HgPdGe₂O₇ in C2/c, no. 15 by ML-r²SCAN -> shear modulus 47 GPa